A fitted model's guesses for materials that may not exist (not first-principles results).

* TbNaO2 [#141]: ML-DFT (r2SCAN) low-frequency dielectric constant 16.1
* La4N2O3 [Pccn]: ML-DFT (r2SCAN) low-frequency dielectric constant 29.2
* Na2CsF3 [#71]: ML-DFT (r2SCAN) low-frequency dielectric constant 6.6
* Ba5Bi2O2 [P4/mmm]: ML-DFT (r2SCAN) low-frequency dielectric constant 35.7
* IrVAl2Hf2O12 [#43]: ML-r2SCAN+U and HSE06 low-frequency dielectric constant 23.9
* AlCaRa2O4F [#6]: ML-DFT (r2SCAN) low-frequency dielectric constant 17.0
* ordered MgSe0.6S0.4 [#5]: ML-r2SCAN and r2SCAN+rVV10 low-frequency dielectric constant 6.6
* Ba7H12Cl2 [#174]: ML-DFT (r2SCAN) low-frequency dielectric constant 10.4
* Hf2O(SeO4)3 [I-4m2]: ML-DFT (r2SCAN) low-frequency dielectric constant 9.4
* NiGeO3 [#51]: ML-PBEsol+U low-frequency dielectric constant 8.3
* LISe [#166]: ML-DFT (r2SCAN) low-frequency dielectric constant 26.0
* VSn3Ti16O40 [#1]: ML-DFT (r2SCAN) low-frequency dielectric constant 46.1
* AcLa(BO3)2 [P3c1]: ML-r2SCAN0 low-frequency dielectric constant 14.0
* Ba5SrMg3V6O24 [C2/m]: ML-hybrid DFT (HSE06) low-frequency dielectric constant 12.8
* Zr3TiO8 [I4/mmm]: ML-DFT (r2SCAN) low-frequency dielectric constant 54.1
* Nd2Ge2O5 [#2]: ML-r2SCAN+U and HSE06 low-frequency dielectric constant 16.3
* SnSi2O5 [#14]: ML-DFT (r2SCAN) low-frequency dielectric constant 10.4
* TaAgFr2S4 [#70]: ML-HSEsol low-frequency dielectric constant 6.6
* CaMg3O4 [Pmmm]: ML-DFT (r2SCAN) low-frequency dielectric constant 15.8
* InRuO4 [P2/c]: ML-r2SCAN and HSE06 low-frequency dielectric constant 18.9
* TbLiTe2 [#43]: ML-r2SCAN+rVV10 low-frequency dielectric constant 18.9
* diarsenic trisulfide [#166]: ML-r2SCAN+rVV10 low-frequency dielectric constant 204
* MnCuF6 [#5]: ML-r2SCAN+U and HSE06 low-frequency dielectric constant 6.31
* half-Heusler BiNiHo: ML-DFT (r2SCAN) low-frequency dielectric constant 22.2